Estimated by a model fitted to DFT

Crystal; Functional; Remark; Work of separation [J/m²]
orthorhombic Gd3NbO7(010) with an α-Li3N(10-10) overlayer; estimated r2SCAN+rVV10; -; 1.4
cubic K2SnCl6(111) with a TaN(10-10) (P-62m) overlayer; estimated r2SCAN+rVV10; this method failed a lab check: work of separation; 2